{"compound": "TaNbO₄F₂", "space_group": "Pnma", "method": "ML-r2SCAN+rVV10 shifted to the HSE06 gap", "threshold energy for direct absorption of 10 per micrometer [eV]": 4.87}
{"compound": "Th₂CoSn₂Pd", "space_group": "F4̄3m", "method": "ML-r2SCAN meta-GGA", "highest polar longitudinal optical phonon frequency [cm-1]": 184}
{"compound": "Ra2Sc2Ga3O8F3", "space_group": "P4/mmm", "method": "ML-r2SCAN meta-GGA", "11 component of the elastic stiffness tensor in Voigt notation [GPa]": 251}
{"compound": "CsRbSrH4", "space_group": "P1", "method": "ML-r2SCAN meta-GGA", "index of refraction": 1.70}